## BMg2O11V3 (P-1, No. 2)
ML-r2SCAN+U results
m*_DOS,h: 9 m₀

## CeCu2MnO2S2 (P4mm, No. 99)
ML-r²SCAN results
m*_DOS,h: 16 m₀

## F9InRh2 (Cmcm, No. 63)
ML-r²SCAN results
m*_DOS,h: 13 m₀

## Cu2H44N4O20 (P-1, No. 2)
ML-r2SCAN+rVV10 results
m*_DOS,h: 14 m₀

## Ba3MgO9Sb2 (P-3m1, No. 164)
ML-r²SCAN results
m*_DOS,h: 5 m₀

## In4Sb3Se16Y (C2/m, No. 12)
ML-r2SCAN+rVV10 results
m*_DOS,h: 2.6 m₀

## CsScSe5U (Cmcm, No. 63)
ML-r2SCAN+rVV10 results
m*_DOS,h: 3.7 m₀

## CsInNiF6 (Imma)
ML-r2SCAN+U results
m*_DOS,h: 8 m₀

## Cs9V3S8O4 (Pnma)
ML-r2SCAN+rVV10 results
m*_DOS,h: 7 m₀

## ordered MnI1.5Br0.5 (C2/m, No. 12)
ML-r2SCAN+rVV10 results
m*_DOS,h: 2.4 m₀

## CdInLaS3 (Pnma, No. 62)
ML-r²SCAN results
m*_DOS,h: 1.1 m₀

## Al4BaO7 (Pmn21, No. 31)
ML-r²SCAN results
m*_DOS,h: 11 m₀

## BaGd2Se25Sr15 (P1, No. 1)
ML-r2SCAN+rVV10 results
m*_DOS,h: 2.8 m₀

## Rb2USCl5 (I4mm)
ML-r2SCAN+U+rVV10 results
m*_DOS,h: 8 m₀

## GaNbO4 (I41md)
ML-r²SCAN results
m*_DOS,h: 2.0 m₀

## C19H30I2N5Rh (P1, No. 1)
ML-r2SCAN+rVV10 results
m*_DOS,h: 12 m₀

## CuO8V2Zn2 (P42, No. 77)
ML-r2SCAN+U results
m*_DOS,h: 9 m₀

## As6Br28Ca3Hg18Rb4 (C2/c, No. 15)
ML-r2SCAN+rVV10 results
m*_DOS,h: 3.6 m₀

## BaCo12S19 (P63/mmc)
ML-r2SCAN+U results
m*_DOS,h: 5 m₀

## O2Ra (C2/c, No. 15)
ML-r2SCAN+rVV10 results
m*_DOS,h: 6 m₀

## GeNiO3 (R-3, No. 148)
ML-r2SCAN+U results
m*_DOS,h: 16 m₀

## C14H34N4O4 (P-1, No. 2)
ML-r2SCAN+rVV10 results
m*_DOS,h: 13 m₀

## CsRbPbSO2 (Ibam)
ML-r²SCAN results
m*_DOS,h: 5 m₀

## AcGe2TeS3 (Cm)
ML-r2SCAN+rVV10 results
m*_DOS,h: 1.5 m₀

## C15H9BrClN2O3Re (P-1, No. 2)
ML-r2SCAN+rVV10 results
m*_DOS,h: 11 m₀

## Cl2FLa (C2/c, No. 15)
ML-r²SCAN results
m*_DOS,h: 4 m₀

## AgCoO4Pt (Imma, No. 74)
ML-r²SCAN results
m*_DOS,h: 7 m₀

## Br2Ca (P63mc, No. 186)
ML-r2SCAN+rVV10 results
m*_DOS,h: 2.4 m₀

## TlAlTiO4 (P31c)
ML-r²SCAN results
m*_DOS,h: 6 m₀

## AuNSr2 (R-3m, No. 166)
ML-r²SCAN results
m*_DOS,h: 17 m₀

## As3CaO13V3 (P21/m, No. 11)
ML-r2SCAN+U results
m*_DOS,h: 7 m₀

## Pr6SnS4I2BrN3 (P-1)
ML-r²SCAN results
m*_DOS,h: 3.7 m₀